Output of a DFT surrogate (not first-principles results).

* Ac2NaO4Rb in P21, no. 4: ML-DFT (r2SCAN) electron DOS mass mde 0.43 m_0
* K3MnNa6NbTe8 in Cmm2, no. 35: ML-r²SCAN+rVV10 electron DOS mass mde 3.4 m_0
* Au3Br12Na2Rb in C2, no. 5: ML-r²SCAN+rVV10 electron DOS mass mde 3.5 m_0
* CsSi2PO4 in P21: ML-DFT (r2SCAN) electron DOS mass mde 1.40 m_0
* Gd10Ge2O25Si3 in Pca21, no. 29: ML-DFT (r2SCAN) electron DOS mass mde 4.3 m_0
* CrH2O4 in P212121, no. 19: ML-r²SCAN+rVV10 electron DOS mass mde 10.7 m_0
* Ca2FeO16PdSb4 in Cmmm, no. 65: ML-r²SCAN+U electron DOS mass mde 3.6 m_0
* BaCrF5 in P212121: ML-DFT (r2SCAN) electron DOS mass mde 15.6 m_0
* K4SrMg7Cd8As12 in R-3m: ML-r²SCAN+rVV10 electron DOS mass mde 0.106 m_0
* NpO9Pu2W3 in C2/m, no. 12: ML-DFT (r2SCAN) electron DOS mass mde 11.2 m_0
* NpO8RbV2 in C2/m, no. 12: ML-r²SCAN+U+rVV10 electron DOS mass mde 3.7 m_0
* Ag3CsGd2Te5 in Cmcm, no. 63: ML-r²SCAN+rVV10 electron DOS mass mde 1.74 m_0
* GeLiMnO4 in Imma, no. 74: ML-r²SCAN+U electron DOS mass mde 2.55 m_0
* RaSiN2 in P63/mmc: ML-DFT (r2SCAN) electron DOS mass mde 0.39 m_0
* HLi2Nb2O9Ta in P-1, no. 2: ML-DFT (r2SCAN) electron DOS mass mde 4.6 m_0
* RbCaMnBr5 in C2/c: ML-r²SCAN+rVV10 electron DOS mass mde 0.43 m_0
* DyI3O9 in P21/c, no. 14: ML-DFT (r2SCAN) electron DOS mass mde 3.4 m_0
* GaH2K2 in C2/c, no. 15: ML-DFT (r2SCAN) electron DOS mass mde 1.27 m_0
* K2O8P2Th in P21, no. 4: ML-DFT (r2SCAN) electron DOS mass mde 11.9 m_0
* AlHSe in C2/m, no. 12: ML-r²SCAN+rVV10 electron DOS mass mde 0.92 m_0
* ordered Rb0.4Li0.6I in C2/m, no. 12: ML-r²SCAN+rVV10 electron DOS mass mde 0.35 m_0
* Br2CdH6N2 in C2/m, no. 12: ML-r²SCAN+rVV10 electron DOS mass mde 0.40 m_0
* CsCrH6C6N7 in C2, no. 5: ML-r²SCAN+rVV10 electron DOS mass mde 8.1 m_0
* AcCsO8S2 in P-3, no. 147: ML-DFT (r2SCAN) electron DOS mass mde 0.53 m_0